Surrogate-model predictions for real and hypothetical materials (not calculations).

Within ML-r2SCAN with HSE06 band edges, the ScCo/Si(100) interface (remark: this method failed a lab check) is found to have an electron barrier of 0.17 eV.